# Output of a DFT surrogate for possibly hypothetical materials

Within ML-DFT-r2SCAN, the (311) facet of NiCu<sub>2</sub>Al<sub>2</sub> (C2/c) is found to have a workfunction of 4.71 eV.